Q: What does ML-r2SCAN+rVV10 give for S2SeY2 (space group Pmmn)?
A: The bulk modulus B is 58 GPa.

Task: estimate the ML-DFT-r2SCAN result for titanium molybdenum nitride (TiMoN) (space group P4/nmm).
Answer: bulk modulus B 268 GPa

Q: What does ML-DFT-r2SCAN give for the Ca-La-Pd-Rh compound Ca7La3Pd7Rh6 (space group P3m1)?
A: The bulk modulus B is 78 GPa.

Q: What does ML-DFT-r2SCAN give for the Ta-Mo-Sc compound Ta6MoSc (space group R3)?
A: The bulk modulus B is 182 GPa.

Task: estimate the ML-DFT-r2SCAN result for the Hf-Ir-Al compound HfIrAl (space group Pnma).
Answer: bulk modulus B 180 GPa

Task: estimate the ML-DFT-r2SCAN result for Sr2ScPd4In3 (space group P-4m2).
Answer: bulk modulus B 71 GPa

Task: estimate the ML-r2SCAN+U result for magnesium calcium oxide (Mg7Ca5O12) (space group P3m1).
Answer: bulk modulus B 129 GPa

Q: What does ML-DFT-r2SCAN give for SrAu2 (space group P6/mmm)?
A: The bulk modulus B is 54 GPa.

Task: estimate the ML-DFT-r2SCAN result for Ba10HfThGa10 (space group P-1).
Answer: bulk modulus B 27 GPa

Task: estimate the ML-r2SCAN+rVV10 result for barium strontium antimonide (Ba2SrSb2) (space group Ibam).
Answer: bulk modulus B 27 GPa

Q: What does ML-DFT-r2SCAN give for Sc8Ge2PdRh4 (space group I4/mmm)?
A: The bulk modulus B is 118 GPa.

Q: What does ML-r2SCAN+rVV10 give for C8H7LaO9 (space group P-1)?
A: The bulk modulus B is 36 GPa.

Q: What does ML-r2SCAN+U+rVV10 give for sodium magnesium titanium chloride (NaMgTiCl6) (space group Immm)?
A: The bulk modulus B is 23 GPa.

Q: What does ML-r2SCAN+rVV10 give for As16S6Se16Te3 (space group F-43m)?
A: The bulk modulus B is 26 GPa.

Task: estimate the ML-DFT-r2SCAN result for barium aluminum nitride (Ba3Al2N4) (space group C2/c).
Answer: bulk modulus B 83 GPa

Q: What does ML-DFT-r2SCAN give for the Zr-Pd-Au compound ZrPdAu (space group Cmcm)?
A: The bulk modulus B is 164 GPa.

Q: What does ML-DFT-r2SCAN give for AlCo2PdPt2Sc3 (space group Amm2)?
A: The bulk modulus B is 136 GPa.

Task: estimate the ML-DFT-r2SCAN result for Ge4Mn2NdV4Zn11 (space group P-4m2).
Answer: bulk modulus B 100 GPa

Task: estimate the ML-DFT-r2SCAN result for the Mg-Pd-Pt-Cu compound MgPdPtCu (space group Pmmm).
Answer: bulk modulus B 155 GPa

Q: What does ML-DFT-r2SCAN give for the Hf-Cu-Ca compound HfCuCa2 (space group Pbca)?
A: The bulk modulus B is 37 GPa.

Q: What does ML-DFT-r2SCAN give for the Zr-Cd-Ag compound Zr2Cd4Ag3 (space group C2/m)?
A: The bulk modulus B is 92 GPa.

Task: estimate the ML-DFT-r2SCAN result for C2Li6Ni3Si (space group F-43m).
Answer: bulk modulus B 86 GPa

Q: What does ML-DFT-r2SCAN give for Cr2FeMn2P3Ti (space group P-62m)?
A: The bulk modulus B is 142 GPa.

Task: estimate the ML-DFT-r2SCAN result for the Hf-Ni-Pd compound Hf6Ni5Pd (space group R3m).
Answer: bulk modulus B 156 GPa